Machine-learning estimates, not calculations

Compound, Symmetry, System, Method, Stabilization energy of the pair in Cd_Hf(-2) + Sr_Hf(-2) → Cd_Hf–Sr_Hf(-4) [eV]
monoclinic HfO2, P21/c, complex of the Cd_Hf substitutional defect and Sr on the Hf sublattice at nearest-neighbour separation, surrogate HSE06, -0.66